Learned estimates of DFT results (not first-principles results)

At the ML-r2SCAN with HSE06 band edges level, ZrCo2 on β-Ga2O3(001) (remark: this method failed a lab check) shows an electron barrier of 0.01 eV.
According to ML-r2SCAN+rVV10, glassy HfBSiOx (Hf:B:Si = 65:23:12) (remark: a learned potential made the glass) has a formation energy of -3.37 eV/atom.
According to ML-DFT-r2SCAN, Hf5RhSb2 in No. 140 has an estimated band gap of 0.00 eV.
At the ML-r2SCAN+rVV10 with HSE06 band edges level, TiGa3(001) (I4/mmm) on KLaO2(10-14) (R-3m) (remark: this method failed a lab check) shows an electron barrier of 1.42 eV.
At the ML-DFT-r2SCAN level, a single ruthenium impurity atom in Ag shows a heat of solution from its element of 2.03 eV.
At the ML-r2SCAN+rVV10 with HSE06 band edges level, TiAl(101) (P4/mmm) on CaSe(100) (Fm-3m), fit 2 (remark: this method failed a lab check) shows an electron barrier of 0.58 eV.
At the ML-r2SCAN and r2SCAN+rVV10 level, Sr3Se2S in No. 164 shows a static permittivity of 10.2.
At the ML-r2SCAN, quasi-harmonic to first order level, Y10ThV2In3N12 in No. 160 shows a mean linear thermal expansion at 300 K by r2SCAN of 8.4 10⁻⁶/K.
At the ML-r2SCAN+U level, Mn7GeO12 in No. 205 shows an estimated band gap of 0.00 eV.
According to ML-r2SCAN+rVV10, C8H6BrNO3 in Imm2 has a hole mass of 5.5 m_e.
According to ML-DFT-HSE06, a (211)-oriented TlInSe2 surface in No. 227 (from the bulk band edges) has an ionization energy of 5.06 eV.
According to ML-DFT-r2SCAN, CaSnGe in No. 156 has a bulk modulus of 45.4 GPa.
At the ML-DFT-r2SCAN level, MgSiTeO6 in No. 149 shows an estimated band gap of 4.07 eV.
At the ML-rev-vdW-DF2 level, K5AgI4 in No. 87 shows an energy of formation of -1.15 eV/atom.
At the ML-DFT-r2SCAN level, a neutral Cu vacancy (VCu) in Y2CuZn16 in No. 160 (in the copper-rich limit) shows a defect formation energy of 0.75 eV.
At the ML-DFT-r2SCAN level, glassy SrSiMgOx (Sr:Si:Mg = 65:25:10) (remark: a learned potential made the glass) shows an estimated gap with tail states of 3.62 eV.
At the ML-r2SCAN+rVV10 level, a (3-2-12)-oriented Na2RuSbO6 surface in No. 148 shows an ionization energy of 5.61 eV.
According to ML-r2SCAN+rVV10, glassy aluminum tantalum oxide (Ta/(Al+Ta) = 0.1) (remark: a learned potential made the glass) has a density of 3.96 g/cm³.
According to ML-DFT-r2SCAN, Ti6Nb7Ga3Sn2As24C2 in No. 139 has a bulk modulus of 119 GPa.
At the ML-DFT-r2SCAN level, glassy Co–Al–B (49 at.% Co, 8 at.% Al and 43 at.% B) (remark: a learned potential made the glass) shows a density of 6.94 g/cm³.
At the ML-r2SCAN+D3 level, glassy Sb–Se–S (35 at.% Sb, 28 at.% Se and 37 at.% S) (remark: a learned potential made the glass) shows an estimated gap without tail states of 1.33 eV.
At the ML-DFT-r2SCAN level, Co2RhSi in No. 216 shows a shear modulus of 76 GPa.
According to ML-r2SCAN+rVV10 with HSE06 band edges, the TiS2/SnS monolayer contact (remark: this method failed a lab check) has an electron barrier of 1.89 eV.
At the ML-DFT-r2SCAN level, Sc30Ga2Sn3P5 in Im-3 shows a shear modulus of 45.8 GPa.